Surrogate-model predictions

At the surrogate HSE06 level, the P_Te-Si_Zn pair in ZnTe (F-43m) shows a neutral complex dissociation energy of 1.68 eV.
According to ML-predicted HSE06, vanadium in an interstitial position adjacent to vanadium in an interstitial position in diamond cubic silicon (Fd-3m) has an E_bind for neutral defects (energy cost of separating the pair) of 1.5 eV.
At the surrogate HSE06 level, the Ag_Ga-Si_As complex in zinc-blende GaAs (F-43m) shows a binding energy (positive if they attract) (Ag_Ga(0) + Si_As(-1) + h⁺ → Ag_Ga–Si_As(0)) of 0.46 eV.
At the surrogate HSE06 level, B on Al's site next to interstitial Cu in α-Al2O3 (R-3c) shows a binding energy of the neutral pair of 2.5 eV.
At the ML-estimated HSE06 level, the first-neighbour pair formed by Sb at a site normally held by C and the P_C substitutional defect in diamond shows a binding energy with the Fermi level at the conduction band's bottom of 0.76 eV.
According to ML-predicted HSE06, Te on N's site next to a vacancy of Si in β-Si3N4 has an association energy for Te_N(+1) + v_Si(-4) → Te_N–v_Si(-3) of 4.93 eV.
According to ML-predicted HSE06, the La_Hf-W_Hf complex in ferroelectric orthorhombic HfO2 has an energy released by the reaction La_Hf(-1) + W_Hf(+2) → La_Hf–W_Hf(+1) of 0.6 eV.
At the ML-HSE06 level, a nearest-neighbor pair of a vacancy on the hafnium site and indium on the silicon site in HfSiO4 (I41/amd) shows an association energy for In_Si(-1) + v_Hf(0) → In_Si–v_Hf(-1) of 1.3 eV.
At the ML-predicted HSE06 level, an extra N atom between lattice sites as a nearest neighbour of P on the O sublattice in beta-Ga2O3 shows a binding energy (positive if they attract) (P_O(+1) + N_i(+1) → P_O–N_i(+2)) of 1.58 eV.
At the ML-predicted HSE06 level, Ti on Ga's site next to interstitial H in wurtzite GaN shows a binding energy (positive if they attract) (Ti_Ga(+1) + H_i(+1) → Ti_Ga–H_i(+2)) of -0.26 eV.
At the estimated HSE06 level, the H_i defect paired with Sc on the La sublattice at nearest-neighbour distance in rhombohedral LaAlO3 shows a neutral-state association energy of 0.49 eV.
At the estimated HSE06 level, the Bi_Ge-N_i complex in germanium shows a binding energy of the pair in charge state 0 of 0.75 eV.
According to ML-HSE06, interstitial Co beside a C_i interstitial in wurtzite AlN (P63mc) has a binding energy associated with C_i(-2) + Co_i(+1) → C_i–Co_i(-1) of 2.51 eV.
At the surrogate HSE06 level, the 1NN complex of the Sn_Si substitutional defect with Sn on the Si sublattice in α-quartz SiO2 shows a stabilization energy of the pair in Sn_Si(0) + Sn_Si(0) → Sn_Si–Sn_Si(0) of -0.15 eV.
At the ML-predicted HSE06 level, Si on B's site next to Y on B's site in cubic BAs (F-43m) shows a complex binding energy with E_F at mid-gap of -0.04 eV.
At the surrogate HSE06 level, Si on O's site next to interstitial Mn in bixbyite Sc2O3 shows a fixed-charge binding energy for Si_O(+4) + Mn_i(+1) → Si_O–Mn_i(+5) of 0.06 eV.
At the ML-predicted HSE06 level, a nearest-neighbor pair of a Hf vacancy and Mn substituting for Hf in HfZrO4 (Pc) (an ordered alloy) shows a binding energy (positive if they attract) (Mn_Hf(+1) + v_Hf(0) → Mn_Hf–v_Hf(+1)) of 0.57 eV.
According to estimated HSE06, a complex of a C_Mg substitution and Na in place of one Mg atom in B1 MgO has a fixed-charge binding energy for C_Mg(-2) + Na_Mg(-1) → C_Mg–Na_Mg(-3) of -0.39 eV.
According to ML-predicted HSE06, a phosphorus atom occupying a tungsten site beside substitutional aluminum on the tungsten sublattice in tungstenite (WS2) (P63/mmc) has an energy lowering upon pairing, Al_W(-2) + P_W(-1) → Al_W–P_W(-3) of -0.54 eV.
According to estimated HSE06, the first-neighbour pair formed by Ta at a site normally held by Sn and substitutional Si on the Sn site in rutile SnO2 has a fixed-charge binding energy (q = +2) of -0.07 eV.
According to estimated HSE06, one C atom in an interstitial position and the O interstitial side by side in monoclinic ZrO2 (P21/c) has a binding energy with the Fermi level at the conduction band's bottom of -0.3 eV.
At the ML-estimated HSE06 level, the Sc_Ti-Fe_i pair in anatase TiO2 (I41/amd) shows a E_B (neutral) of 3.01 eV.
At the ML-HSE06 level, the first-neighbour pair formed by one Ga atom in place of a host S atom and B on the Mo sublattice in molybdenite (MoS2) (P63/mmc) shows a binding energy (positive if they attract) (between neutral defects) of 1.89 eV.
According to ML-HSE06, Sc on Ga's site next to a vacancy of In in CuAu-type InGaAs2 (an ordered alloy) has a neutral-state association energy of 0.27 eV.